Estimates for ideal, clean interfaces

Cu(111) on SiO2(001) (α-cristobalite structure) by surrogate r²SCAN+rVV10 (remark: this method failed a lab check: a work of adhesion's change between two substrates) -> W_sep 1.51 J/m2
PbF2(111)–Co(0001) interface by surrogate r²SCAN+rVV10 (remark: this method failed a lab check: a work of adhesion's change between two substrates) -> W_sep 0.79 J/m2
Fm-3m Co2FeGa(100) on Pnma SrZrO3(101) by surrogate r²SCAN+rVV10 (remark: this method failed a lab check: work of separation) -> W_sep 2.23 J/m2
film of Pm-3m Ti3AlC(100) on R-3m CuAlO2(01-12) by surrogate r²SCAN+rVV10 (remark: this method failed a lab check: work of separation) -> W_sep 2.1 J/m2
film of Pm-3m ScRh3(111) on Pnma Co2Si(001) by surrogate r²SCAN+rVV10 -> W_sep 4.31 J/m2
film of Pm-3n W(110) on Pbcn V2C(110) by surrogate r²SCAN+rVV10 -> W_sep 6.4 J/m2
film of Immm Rb2PtS2(001) on Pbcn Rh2O3(010) by surrogate r²SCAN+rVV10 -> W_sep 0.74 J/m2
Pm-3m TbZn(111) on Immm Li2PdO2(011) by surrogate r²SCAN+rVV10 (remark: this method failed a lab check: work of separation) -> W_sep 2.29 J/m2
film of P4/nmm ZrSiS(001) on P-43m Cu3VSe4(100) by surrogate r²SCAN+rVV10 (remark: this method failed a lab check: work of separation) -> W_sep 0.58 J/m2
film of Pm-3m ThRh3(100) on I4/m Ta4N5(100) by surrogate r²SCAN+rVV10 -> W_sep 3.99 J/m2
film of Pm-3m LaCd(111) on Pm-3m CuAu3(100) by surrogate r²SCAN+rVV10 -> W_sep 3.39 J/m2
Fd-3m LiGa(100) on Cmcm ZrGe2(010) by surrogate r²SCAN+rVV10 -> W_sep 1.99 J/m2
P63/m Nb3S4(11-20) on I4/mcm Zr2Ni(101) by surrogate r²SCAN+rVV10 -> W_sep 2.25 J/m2
film of R-3m RbTmO2(10-14) on R-3 Y6WO12(11-20) by surrogate r²SCAN+rVV10 -> W_sep 1.12 J/m2
film of P6_3/mmc Zr(10-10) on P4/nmm ZrS(001) by surrogate r²SCAN+rVV10 -> W_sep 2.19 J/m2
film of P4/mmm NbIr(110) on Fm-3m Pb(111) by surrogate r²SCAN+rVV10 -> W_sep 2.52 J/m2
film of I4/mmm La2BiO2(103) on P-4m2 Si3Ge(110) [diamond structure (100)] by surrogate r²SCAN+rVV10 (remark: this method failed a lab check: work of separation) -> W_sep 1.38 J/m2
I4/mmm Ba2SnO4(001) on F-43m VFeSb(100) by surrogate r²SCAN+rVV10 -> W_sep 1.49 J/m2
film of Pnma Cr3C2(100) on Fm-3m CaS(100) by surrogate r²SCAN+rVV10 (remark: this method failed a lab check: work of separation) -> W_sep 1.31 J/m2
film of Im-3m Nb(110) on P6_3/mmc Pt2Si3(0001) by surrogate r²SCAN+rVV10 -> W_sep 3.76 J/m2
film of Fm-3m Co2FeAl(111) on Cmcm Ta3N5(001) by surrogate r²SCAN+rVV10 (remark: this method failed a lab check: work of separation) -> W_sep 2.83 J/m2
C2221 Y3TaO7(010) on Pca21 ZrO2(100) by surrogate r²SCAN+rVV10 -> W_sep 2.13 J/m2
film of Fm-3m TaN(100) on Pnma CoB(001) by surrogate r²SCAN+rVV10 -> W_sep 3.68 J/m2
CuPd(110) on TiN(001) (rock salt structure) by surrogate r²SCAN+rVV10 (remark: this method has passed no lab check, and failed one on pairs that react) -> W_sep 2.22 J/m2
film of P6_3/mmc PtSn(10-10) on I4/mmm Sr2TiO4(110) by surrogate r²SCAN+rVV10 (remark: this method failed a lab check: work of separation) -> W_sep 0.73 J/m2
film of I4_1/amd YSi2(103) on I4/mmm Pt2Si(112) by surrogate r²SCAN+rVV10 -> W_sep 2.49 J/m2
film of Pna2_1 ZnCl2(010) on Imma Zn2SnO4(001) [spinel (100)] by surrogate r²SCAN+rVV10 -> W_sep 1.16 J/m2
film of Fm-3m Ag(100) on Pnma IrSi(101) by surrogate r²SCAN+rVV10 -> W_sep 2.38 J/m2
P3221 SiO2(10-10) on Pnnm RuAs2(010) by surrogate r²SCAN+rVV10 -> W_sep 1.77 J/m2
film of Fm-3m YH2(110) on P2/c GdTaO4(001) by surrogate r²SCAN+rVV10 (remark: this method failed a lab check: work of separation) -> W_sep 1.62 J/m2
film of P4/mmm FePt(101) on I4/mmm TiH2(112) by surrogate r²SCAN+rVV10 -> W_sep 2.82 J/m2
film of Fd-3m HfMo2(110) on Pca2_1 ZrO2(110) by surrogate r²SCAN+rVV10 (remark: this method failed a lab check: work of separation) -> W_sep 3.04 J/m2